Surrogate-model predictions

alpha-quartz SiO2, complex of one Ag atom in place of a host Si atom and interstitial H at nearest-neighbour separation by ML-HSE06 (remark: shallow levels aren't counted) => charge transition level (+1/0) below the conduction band minimum 7.05 eV
GeO2, vacancy-assisted C on O sites (with V_O) in charge state +2, α-quartz by surrogate r2SCAN => migration enthalpy 2.68 eV
monoclinic ZrO2 [P21/c], barium incorporated on the zirconium sublattice paired with an interstitial vanadium atom by estimated HSE06 (remark: shallow levels aren't counted) => ε(2-/3-) − Ev 5.14 eV
silicon, extra Cr atom between lattice sites next to the W-on-Si substitution by ML-predicted HSE06 => binding energy (positive if they attract) (Fermi level at mid-gap) 0.43 eV
bulk 2H-MoS2, La_Mo-Lu_Mo pair by estimated HSE06 (remark: shallow levels aren't counted) => 0/-1 thermodynamic level below the CBM 0.9 eV
α-Al2O3, 1NN complex of a single Mg atom replacing Al with F at an interstitial site by ML-HSE06 (remark: shallow levels aren't counted) => ε(+1/0) measured down from the conduction band edge 7.75 eV
3C-SiC, substitutional B on the Si sublattice next to Ge at a Si site by surrogate HSE06 => equilibrium binding energy at mid-gap 0 eV
rutile (TiO2), indium in place of one titanium atom next to nitrogen substituting for oxygen by surrogate HSE06 => pair binding energy for a Fermi level at mid-gap -0.13 eV
hafnon (HfSiO4), first-neighbour pair formed by a single La atom replacing Hf and the N_O substitutional defect by ML-HSE06 => energy released by the reaction La_Hf(-1) + N_O(+2) → La_Hf–N_O(+1) 1.2 eV
MgO [Fm-3m], Na_Mg substitutional defect and the C-on-O substitution side by side by estimated HSE06 => binding energy (positive if they attract) (C_O(-1) + Na_Mg(-1) → C_O–Na_Mg(-2)) -0.58 eV
diamond-cubic Ge [Fd-3m], Pt replacing a Ge atom paired with Zn replacing a Ge atom by ML-predicted HSE06 => binding energy (positive if they attract) (Pt_Ge(+1) + Zn_Ge(-2) + h⁺ → Pt_Ge–Zn_Ge(0)) 1.03 eV
hexagonal GaN, F on N's site next to interstitial Ga by surrogate HSE06 (remark: shallow levels aren't counted) => ε(+3/+1) referenced to the valence band edge 1.95 eV
cubic BAs [F-43m], P_B substitutional defect paired with a single Fe atom replacing B at nearest-neighbour distance by ML-estimated HSE06 (remark: shallow levels aren't counted) => energy of the +1/0 transition above the valence band top 1.38 eV
GaAs [F-43m], migration of interstitial tungsten, zinc-blende, charge 0 by estimated r2SCAN => rate-limiting migration barrier 1.19 eV
monoclinic HfO2 [P21/c], 1NN complex of C on the O sublattice with a single Cd atom replacing Hf by ML-predicted HSE06 (remark: shallow levels aren't counted) => -1/-3 level relative to the VBM 3.72 eV
wurtzite AlN, Zr_Al substitution beside a Ga atom occupying a N site by ML-predicted HSE06 (remark: shallow levels aren't counted) => transition level for +2/+1 relative to the VBM 1.65 eV